Estimates from a network trained on simulations for materials that may not exist (not first-principles results)

## crystalline Ti3PdC4/HfO2 interface
ML-DFT (r2SCAN) results
remark: a learned potential made the glass; this method failed a lab check
effective work function: 4.6 eV

## crystalline Rh3Ti/ZrO2 interface
ML-DFT (r2SCAN) results
remark: a learned potential made the glass; this method failed a lab check
effective work function: 4.4 eV

## crystalline V3LaC4 on amorphous HfSiO4
ML-DFT (r2SCAN) results
remark: a learned potential made the glass; this method failed a lab check
effective work function: 4.1 eV

## largely disordered CaSc/HfO2 interface, with 7 O/nm² at the interface
ML-DFT (r2SCAN) results
remark: a learned potential made the glass; this method failed a lab check
effective work function: 3.3 eV

## largely disordered Zr3Ca/HfSiO4 interface
ML-DFT (r2SCAN) results
remark: a learned potential made the glass; this method failed a lab check
effective work function: 3.7 eV

## Ir3Mg on amorphous ZrO2
ML-DFT (r2SCAN) results
remark: a learned potential made the glass; this method failed a lab check
effective work function: 4.1 eV

## Y3Cd/SiO2 interface
ML-DFT (r2SCAN) results
remark: a learned potential made the glass; this method failed a lab check
effective work function: 3.3 eV

## W3Bi/SiO2 interface
ML-DFT (r2SCAN) results
remark: a learned potential made the glass; this method failed a lab check
effective work function: 4.1 eV

## ZrSn/Al2O3 interface
ML-DFT (r2SCAN) results
remark: a learned potential made the glass; this method failed a lab check
effective work function: 3.9 eV

## YZr/ZrO2 interface, with 2 O/nm² at the interface
ML-DFT (r2SCAN) results
remark: a learned potential made the glass; this method failed a lab check
effective work function: 3.5 eV

## Pt3Co on amorphous ZrO2
ML-DFT (r2SCAN) results
remark: a learned potential made the glass; this method failed a lab check
effective work function: 5.0 eV

## KMn on amorphous SiO2
ML-DFT (r2SCAN) results
remark: a learned potential made the glass; this method failed a lab check
effective work function: 2.9 eV

## largely disordered Cr3Ca on amorphous HfO2
ML-DFT (r2SCAN) results
remark: a learned potential made the glass; this method failed a lab check
effective work function: 3.4 eV

## Pb3Fe/ZrO2 interface
ML-DFT (r2SCAN) results
remark: a learned potential made the glass; this method failed a lab check
effective work function: 4.2 eV

## CuZr/ZrO2 interface
ML-DFT (r2SCAN) results
remark: a learned potential made the glass; this method failed a lab check
effective work function: 3.7 eV

## NiMo/ZrO2 interface
ML-DFT (r2SCAN) results
remark: a learned potential made the glass; this method failed a lab check
effective work function: 4.2 eV

## IrNb/HfO2 interface, with 7 O/nm² at the interface
ML-DFT (r2SCAN) results
remark: a learned potential made the glass; this method failed a lab check
effective work function: 4.6 eV

## crystalline Ti3PtC4 on amorphous ZrO2 with 2 O/nm² between them
ML-DFT (r2SCAN) results
remark: a learned potential made the glass; this method failed a lab check
effective work function: 3.7 eV

## crystalline AuMo on amorphous HfO2
ML-DFT (r2SCAN) results
remark: a learned potential made the glass; this method failed a lab check
effective work function: 4.4 eV

## largely disordered Zr/Al2O3 interface
ML-DFT (r2SCAN) results
remark: a learned potential made the glass; this method failed a lab check
effective work function: 3.6 eV

## crystalline PtWC2/ZrO2 interface
ML-DFT (r2SCAN) results
remark: a learned potential made the glass; this method failed a lab check
effective work function: 4.4 eV

## RhAu/HfSiO4 interface, with 4.5 O/nm² at the interface
ML-DFT (r2SCAN) results
remark: a learned potential made the glass; this method failed a lab check
effective work function: 6.1 eV

## SnSr/ZrO2 interface, with 4.5 O/nm² at the interface
ML-DFT (r2SCAN) results
remark: a learned potential made the glass; this method failed a lab check
effective work function: 3.7 eV

## largely disordered Hf3Be/ZrO2 interface, with 4.5 O/nm² at the interface
ML-DFT (r2SCAN) results
remark: a learned potential made the glass; this method failed a lab check
effective work function: 3.5 eV

## CoAu/SiO2 interface
ML-DFT (r2SCAN) results
remark: a learned potential made the glass; this method failed a lab check
effective work function: 4.6 eV

## Cr3Be/ZrO2 interface
ML-DFT (r2SCAN) results
remark: a learned potential made the glass; this method failed a lab check
effective work function: 4.1 eV

## Pt3Mo on amorphous Al2O3
ML-DFT (r2SCAN) results
remark: a learned potential made the glass; this method failed a lab check
effective work function: 5.0 eV

## crystalline Hf3MoC4/HfO2 interface, with 7 O/nm² at the interface
ML-DFT (r2SCAN) results
remark: a learned potential made the glass; this method failed a lab check
effective work function: 3.9 eV

## HfTa/HfSiO4 interface
ML-DFT (r2SCAN) results
remark: a learned potential made the glass; this method failed a lab check
effective work function: 4.0 eV

## Al3Pt on amorphous SiO2
ML-DFT (r2SCAN) results
remark: a learned potential made the glass; this method failed a lab check
effective work function: 3.9 eV

## MoMg/SiO2 interface
ML-DFT (r2SCAN) results
remark: a learned potential made the glass; this method failed a lab check
effective work function: 3.4 eV

## crystalline ScN/HfO2 interface, with 4.5 O/nm² at the interface
ML-DFT (r2SCAN) results
remark: a learned potential made the glass; this method failed a lab check
effective work function: 4.3 eV